Estimates from a network trained on simulations for known or invented materials (not calculations)

[ML-DFT (r2SCAN)] LaMgAg (space group #189), (11-21)-oriented surface: work function φ = 3.26 eV
[ML-DFT (r2SCAN)] Ba5ScPt3 (space group P2/m): plasma energy = 1.75 eV